These calculated values have been blurred a little, so none is exact.

For the unrelaxed work of separation for monolayer WSi2N4 on Cu(110), the approximate r²SCAN+rVV10 value is 0.1 J/m².
In the case of Ge_{Si}-Sc_{Si} in 4H-SiC, the binding energy (positive if they attract) (between neutral defects) from approximate HSE06 hybrid DFT is about 0.24 eV.
The approximate PBE0 value of the binding energy (positive if they attract) (Cl_O(+1) + Sn_Zn(+2) → Cl_O–Sn_Zn(+3)) for Cl_{O}-Sn_{Zn} in B4 ZnO is -1.3 eV.
For the binding energy (positive if they attract) (C_N(+1) + N_O(+1) → C_N–N_O(+2)) of C_{N}-N_{O} in sinoite (Si2N2O), approximate HSE06 hybrid DFT yields about 0.75 eV.
Method: approximate r2SCAN meta-GGA; property: shift of the band offsets (Si less Si0.75Ge0.25); structure: the Si/Si0.75Ge0.25(001) heterostructure with N replacing an interfacial Ge or Si atom (0.83×10¹⁴ per cm²) (remark: another sort of site lies lower; the alloy is an ordered stand-in; a nearly equal site gives another shift); value: about 0.0 eV.
With exchange and correlation described by approximate HSE06 hybrid DFT, the binding energy (positive if they attract) (between neutral defects) for Si_{As}-Si_{As} in cubic BAs is about -0.1 eV.
Property: segregation energy (from the interior of Ge); system: aluminum substituted for germanium or silicon at the interface of Ge grown on Si(110) (0.8×10¹⁴ per cm²); approximate r2SCAN meta-GGA value: 0.0 eV.
What does approximate r2SCAN meta-GGA give for the top of the highest hop in which the guest moves of the copper–vacancy pair moving on the nickel sublattice in fcc Ni (Fm-3m, no. 225)? 1.3 eV.
Property: metastable transition level above valence band (0/-1); system: La_{Zr}-La_{Zr} in baddeleyite (ZrO2) (remark: the host may rearrange around La_Zr–La_Zr(0)); approximate r2SCAN meta-GGA value: 0.8 eV.
For a CuGaO2(01-12) (R-3m)/NiO(100) (Fm-3m) stack, approximate r²SCAN+rVV10 with HSE06 band edges gives the conduction offset (film less substrate) as -1.18 eV.
Question: For substitutional As on Ge site 2 of plane 1, with 2 Ge and 2 Si nearest neighbors, in sample 7 of an amorphous Ti0.50(Si,Ge)0.50 contact to Si0.5Ge0.5, what is the shift of the electron barrier in approximate r²SCAN (VASP, relaxed)? Answer: about -0.35 eV.
We report the approximate r2SCAN meta-GGA energy relative to the main interface site (in place of Al, in the first atomic layer of Al0.5Ga0.5As) for the Cd-on-Al or Cd-on-Ga substitutional defect at the interface of Al0.5Ga0.5As on (001) GaAs (1.56×10¹⁴ per cm²) as 0.04 eV.
